Learned estimates of DFT results for real and hypothetical materials.

We ran ML-DFT (r2SCAN) on orthorhombic MoAl6 (Cmcm, #63) and found that its σ_abs/V for a small spherical nanoparticle in water at λ = 700–1350 nm is 3.92 μm²/μm³.
When orthorhombic Zn15Cr7Ni19Sn3 (Pmm2, #25) is calculated with ML-DFT (r2SCAN), the σ_abs/V for a small spherical nanoparticle in water at λ = 700–1350 nm is 4.84 μm²/μm³.